Learned estimates of DFT results for real and hypothetical materials.

## R-3m Bi2Te2S(0001) on P63mc CdSe(0001)A
ML-r2SCAN+rVV10 results
remark: this method failed a lab check
work per unit area to separate the interface into two free surfaces: 0.30 J m-2

## PbZrO3/SrHf0.5Ti0.5O3 on KSbO3(001)
an ML model of a dielectric-dependent hybrid + SOC results
remark: this method failed a lab check
valence-band edge of PbZrO3 above that of SrHf0.5Ti0.5O3: 1.11 eV

## VO(PO4) (Cc)
ML-r2SCAN results
ε_inf: 4.16

## tetragonal SnF4 (001)/tetragonal GeO2 (110) interface
ML-r2SCAN+rVV10 with HSE06 band edges results
valence-band edge of SnF4 above that of GeO2: -2.45 eV

## amorphous Si0.7Be0.3O1.7 in contact with 1L MoTe2
ML-r2SCAN with hybrid band edges results
remark: a learned potential made the glass; this method failed a lab check
conduction-edge offset (barrier for electrons): 2.46 eV

## K3Rb3In2Cl6F6 (P312)
ML-r2SCAN+rVV10 results
average electron effective mass: 0.68 m0

## Zr11AlMoN17 (P6322)
ML-HSEsol results
estimated energy gap: 0.66 eV

## orthorhombic Cr3C2 (001)/δ-TaNi3 (001)
ML-r2SCAN+rVV10 results
remark: this method failed a lab check
work per unit area to separate the interface into two free surfaces: 5.02 J m-2

## CuZrO3 (P21), vacancy on the O sublattice (V_O)
ML-DD-RSH-CAM results
remark: further charges may be stable
charge-state transition level (0/1+) referenced to the VBM: 2.98 eV

## Sb2O5 (Fm-3m)
ML-HSEsol results
estimated energy gap: 2.14 eV

## Ca3Be9W3SeO24 (P21/c), Ca and Se on each other's sites, charge: 0
ML-r2SCAN results
E_f (close antisite pair): 4.71 eV

## CH6N2O3 (Pbcn), H and N on each other's sites, charge: 0
ML-r2SCAN results
E_f (close antisite pair): 1.40 eV

## InxGa1−xAs (x = 0.875)/AlAs1−xSbx (x = 0.375) interface on a (001) In0.5Al0.5As substrate
ML-HSE06 + SOC results
remark: this method failed a lab check
conduction-band edge of AlAs0.625Sb0.375 above that of In0.875Ga0.125As: 0.98 eV

## MgS1−xSex (x = 0.0625)/Hg0.3125Zn0.6875S0.9375Se0.0625 interface on a (001) GaP substrate
ML-HSE06 + SOC results
remark: this method failed a lab check
valence-band edge of MgS0.9375Se0.0625 above that of Hg0.3125Zn0.6875S0.9375Se0.0625: -1.07 eV

## Lu3Cu3Sb4 (I-43d), N on the Sb site (N_Sb)
ML-HSE06 results
remark: further charges may be stable
acceptor ionization energy (1−/0): 0.48 eV

## amorphous Ca0.9Al0.1O1.05 on monolayer WSe2
ML-r2SCAN with hybrid band edges results
remark: a learned potential made the glass; this method failed a lab check
conduction-edge offset (barrier for electrons): 2.62 eV

## Ni5BiTe5S3 (C2/m)
ML-r2SCAN+rVV10 results
estimated energy gap: 0.00 eV

## C11H20PPd (P-1)
ML-r2SCAN+rVV10 results
effective hole mass: 12.2 m0

## Sr (001) in contact with N-ended antiperovskite-type Ti3AlN (111)
ML-r2SCAN+rVV10 results
remark: this method failed a lab check
reversible work per unit area to separate the interface into two free surfaces: 1.69 J m-2

## Hf45Ti38Al17 amorphous alloy
ML-r2SCAN results
remark: a learned potential made the glass
formation energy per atom: -0.04 eV per atom

## (100)-oriented La3Zr2Ge4N11 surface (P4bm)
ML-r2SCAN results
ionization potential (IP): 4.25 eV

## CrVAlN (P-3m1)
ML-r2SCAN results
Drude plasma frequency: 2.32 eV

## Ca6Ga8CuAg7 (P4/mnc)
ML-r2SCAN results
enthalpy of formation: -0.35 eV per atom

## interface between crystalline IrPt and amorphous ZrO2
ML-r2SCAN results
remark: a learned potential made the glass; this method failed a lab check
Φm,eff: 5.18 eV